BaSi on a Ge(100) substrate was studied in ML-r2SCAN with HSE06 band edges (remark: this method failed a lab check), where its n-type barrier height equals 0.47 eV.